Surrogate-model predictions

ML-estimated r²SCAN+rVV10 gives Pt3Sn(111) on Si-terminated CoSi(111) (remark: this method has passed no lab check, and failed one on pairs that react) an interface separation energy of 3.3 J m-2.

ML-estimated r²SCAN+rVV10 gives P-3m1 CaCd2As2(10-11) covered by R-3m KNdTe2(10-11) a work of separation per unit area of 0.5 J m-2.

ML-estimated r²SCAN+rVV10 gives I-42d CuAlS2(110) covered by F-43m GaP(110) a work of separation per unit area of 1.7 J m-2.

ML-estimated r²SCAN+rVV10 gives P6_3/mmc TiSe(10-10) covered by Ccce AuSn4(110) a work of separation per unit area of 1.1 J m-2.

ML-estimated r²SCAN+rVV10 gives Pm-3m MgAg(111) on Fm-3m ScB12(111) a work of separation per unit area of 2.8 J m-2.

ML-estimated r²SCAN+rVV10 gives Fm-3m NaCl(100) covered by Pm-3m TbMg(100) (remark: this method failed a lab check: work of separation) a work of separation per unit area of 0.8 J m-2.

ML-estimated r²SCAN+rVV10 gives Fm-3m Ir(110) covered by P4/mmm TiAlN2(110) [rock salt (100)] a work of separation per unit area of 3.3 J m-2.

ML-estimated r²SCAN+rVV10 predicts that Immm Na2PtO2(001) covered by Fd-3m LaRu2(110) (remark: this method failed a lab check: work of separation) has a work of separation per unit area of 1.5 J m-2.

ML-estimated r²SCAN+rVV10 predicts that I4/m Ba2CaWO6(110) covered by Fm-3m Au(100) (remark: this method failed a lab check: work of separation) has a work of separation per unit area of 1 J m-2.

ML-estimated r²SCAN+rVV10 predicts that Fm-3m HgF2(110) covered by Pm-3m YMg(100) (remark: this method failed a lab check: work of separation) has a work of separation per unit area of 7 J m-2.

ML-estimated r²SCAN+rVV10 predicts that Cmce KO(111) covered by P6_3/mmc MnSb(10-11) (remark: this method failed a lab check: work of separation) has a work of separation per unit area of 0.6 J m-2.

ML-estimated r²SCAN+rVV10 gives Au(001) on LiTaO3(11−20) (lithium niobate structure) (remark: this method failed a lab check: a work of adhesion's change between two substrates) an interface separation energy of 0.7 J m-2.

ML-estimated r²SCAN+rVV10 gives Fm-3m K2Te(110) covered by Fm-3m KH(100) a work of separation per unit area of 0.3 J m-2.

ML-estimated r²SCAN+rVV10 predicts that P-43m Cu3VS4(110) on F-43m ZnS(110) has a work of separation per unit area of 0.9 J m-2.

ML-estimated r²SCAN+rVV10 predicts that I4_1/amd Sn(100) covered by Fd-3m LiZn(111) has a work of separation per unit area of 1.2 J m-2.

ML-estimated r²SCAN+rVV10 gives P6_3/mmc Os(0001) covered by Fm-3m TiC(100) a work of separation per unit area of 3.9 J m-2.

ML-estimated r²SCAN+rVV10 predicts that R-3m NaErS2(10-14) covered by P-3m1 Sm2O2Se(01-11) has a work of separation per unit area of 1 J m-2.

ML-estimated r²SCAN+rVV10 predicts that R-3m B6As(10-11) covered by Fd-3m HfMo2(110) (remark: this method failed a lab check: work of separation) has a work of separation per unit area of 4.6 J m-2.

ML-estimated r²SCAN+rVV10 gives P-6m2 WN(10-10) on Pnma BaI2(101) (remark: this method failed a lab check: work of separation) a work of separation per unit area of 0.4 J m-2.

ML-estimated r²SCAN+rVV10 predicts that P42/mnm SnO2(100) on R-3c Al2O3(11-23) has a work of separation per unit area of 1.3 J m-2.

ML-estimated r²SCAN+rVV10 gives C2/m CuAl(10-1) on P4/mmm TiAl(110) a work of separation per unit area of 3.1 J m-2.

ML-estimated r²SCAN+rVV10 gives Fm-3m Ac(111) covered by P4/mmm MnGa(001) a work of separation per unit area of 2.3 J m-2.

ML-estimated r²SCAN+rVV10 predicts that P63/mmc V2AlC(0001) on Cmc21 K2Se3(100) (remark: this method failed a lab check: work of separation) has a work of separation per unit area of 3.2 J m-2.

ML-estimated r²SCAN+rVV10 gives Pm-3m CuAu3(100) on Cmcm NiB(111) a work of separation per unit area of 2.9 J m-2.